Q: What does ML-DFT-r2SCAN give for Nb₃VRu₂ in P4/mmm?
A: The volume is 15.6 Å³/atom.

Q: What does ML-DFT-r2SCAN give for Sc₆C₂NSe₃ in Fmmm?
A: The elastic constant (C12) is 61 GPa.

Q: What does ML-r2SCAN+rVV10 give for a Ca (001)/β-gallia-structured Al₂O₃ (100) stack (remark: this method failed a lab check)?
A: The work of adhesion (at most twice the metal's surface energy) is 0.55 J/m².

Task: estimate the ML-r2SCAN+rVV10 shifted to the HSE06 gap result for Sr4SbTe2I in I4/mmm.
Answer: refractive index at 589 nm 2.79

Task: estimate the ML-r2SCAN+rVV10 shifted to the HSE06 gap result for lanthanum sulfide bromide in P2₁/c.
Answer: onset of direct absorption at 1 per μm 4.02 eV

Q: What does ML-DFT-r2SCAN give for V2Sn4Mo9Ru9 in R3m?
A: The states at Fermi level is 0.454 per eV per atom.

Q: What does ML-DFT-r2SCAN give for VMo₈ in I4/mmm?
A: The density is 9.8 g/cm³.

Task: estimate the ML-DFT-r2SCAN result for La₂NiIrSn₄ in Amm2.
Answer: resistivity times mean free path 19.9 ×10⁻¹⁶ Ω m²

Q: What does ML-DFT-r2SCAN give for a neutral Ge vacancy in La₄Ge₂O₇Te₃ in I4₁/amd (Ge-rich)?
A: The change of net moment is 0.02 μB.

Q: What does ML-r2SCAN+U give for MnCd₆Fe₂Te₃O₁₈ in Fm-3m?
A: The highest longitudinal phonon frequency at gamma is 743 cm-1.

Q: What does ML-r2SCAN+rVV10 give for a Mo (110)/NiSi₂ (111) stack?
A: The spacing is 1.95 Å.

Q: What does ML-r2SCAN+rVV10 give for Hf₇Nb₁₄MoSe₄₃ in C2/m?
A: The lowest plasmon is 19.8 eV.

Task: estimate the ML-HSE06 with spin–orbit coupling result for the InAs/Al₀.₈₁₂₅Ga₀.₁₈₇₅As₀.₁₈₇₅Sb₀.₈₁₂₅ heterojunction, pseudomorphic on AlP₀.₃₁₂₅Sb₀.₆₈₇₅(110).
Answer: estimated second layer's gap 1.18 eV

Task: estimate the ML-DFT-r2SCAN result for BaYPd₂In₄ in Amm2.
Answer: interband ε2 (3 eV) 12.1

Task: estimate the ML-DFT-r2SCAN result for In₂Ga₂Al in Fdd2.
Answer: Poisson ratio 0.401

Q: What does ML-r2SCAN+rVV10 shifted to the HSE06 gap give for CsInBr₂ in R-3m?
A: The refractive index at 589 nm (along c) is 2.00.

Q: What does ML-r2SCAN with spin–orbit coupling give for MgPoI in C2/m?
A: The conduction spin splitting is 0.0 meV.

Task: estimate the ML-r2SCAN+rVV10 result for Sr₆AsS₄ in Cmcm (remark: probably metallic, and in good metals electrons carry most of the heat).
Answer: minimum lattice thermal conductivity 0.598 W/(m K)

Q: What does ML-r2SCAN+rVV10 give for C₁₀H₁₀P₂NaO₄ReS₂ in P-1?
A: The hole density of states mass is 10.4 m_e.

Q: What does ML-DFT-r2SCAN give for La3Mg4Cu2 in C2/m?
A: The reflectance (650 nm) is 66.4 %.

Q: What does ML-r2SCAN+rVV10 give for Sb₁₇S₂₇ in P1?
A: The states at the Fermi level is 0.197 per eV per atom.

Q: What does ML-DFT-r2SCAN give for NiPd₄ in I4/mmm?
A: The daylight through a 10 nm film is 22.9 %.

Task: estimate the ML-r2SCAN shifted to the HSE06 gap with spin–orbit coupling result for SrBiO2F in Cmcm.
Answer: refractive index at 589 nm 2.02

Q: What does ML-DFT-r2SCAN give for Mn₃GaPt₄ in Cmmm?
A: The rms Fermi velocity is 5.94 ×10⁵ m/s.